Machine-learning estimates, not calculations

{"compound": "zinc-blende GaP", "system": "Lu atom at an interstitial site [+3]", "method": "ML-r2SCAN", "migration enthalpy [eV]": 1.8}
{"compound": "Cu2O", "system": "B interstitial with charge +3, cuprite", "method": "surrogate HSE06", "long-range migration barrier [eV]": 1.05}
{"compound": "C", "system": "Mg_C–V_C complex [-2], diamond-cubic", "method": "ML-predicted r2SCAN", "long-range migration barrier [eV]": 8.01}
{"compound": "TiC", "space_group": "Fm-3m", "system": "Ru migration by the vacancy mechanism, rock-salt, on Ti's site, paired with a vacancy of Ti", "method": "ML-predicted r2SCAN", "energy barrier for diffusion (excluding formation) [eV]": 5}
{"compound": "3C-SiC", "system": "Hf atom at an interstitial site [+2]", "method": "ML-predicted r2SCAN", "hopping barrier for long-range diffusion [eV]": 1.95}
{"compound": "rhombohedral YOF", "system": "+3 state of As_i", "method": "surrogate HSE06", "migration barrier [eV]": 1.83}
{"compound": "zinc-blende ZnTe", "system": "S interstitial carrying total charge -2", "method": "ML-estimated r2SCAN", "rate-limiting migration barrier [eV]": 1.2}
{"compound": "ZrO2", "space_group": "P21/c", "system": "Al_i carrying total charge +3, monoclinic", "method": "ML-predicted r2SCAN", "migration energy [eV]": 2.24}